Neural-network predictions for known or invented materials

Formula; Space group; Method; Remark; Result
copper gallium sulfide (110) covered by bismuth telluride (0001); -; ML-r2SCAN+rVV10 with HSE06 band edges; -; VBO (Bi2Te3 relative to CuGaS2) 0.1 eV
two-layer CrOCl; -; ML-r2SCAN+rVV10; this method failed a lab check; energy per unit area required to separate the layers 0.24 J m-2
amorphous InSnZrOx (In:Sn:Zr = 75:20:5); -; ML-r2SCAN; a learned potential made the glass; static k value 16
amorphous Hf-Al-O-N (cation ratio Hf:Al = 66:34, N/(N+O) = 0.4); -; ML-r2SCAN+rVV10; a learned potential made the glass; elastic modulus (E) 167 GPa
amorphous SiO2/HfO2 interface modified by an oxide layer of 50 at.% Eu and 50 at.% Nd on a cation basis; -; ML-r2SCAN; "a learned potential made the glass; this method failed a lab check; the HfO2 is largely crystalline"; ΔV_th -0.51 V
platinum(100)/bismuth oxyiodide monolayer; -; ML-r2SCAN+rVV10 with HSE06 band edges; this method failed a lab check; barrier height Φ_Bn -0.2 eV
rhombohedral Cs2NaCo3F12; R-3; ML-HSE06; -; estimated energy band gap 4.2 eV
rhombohedral RbLi2ScCl6; R-3; ML-HSE06; -; estimated energy band gap 5.7 eV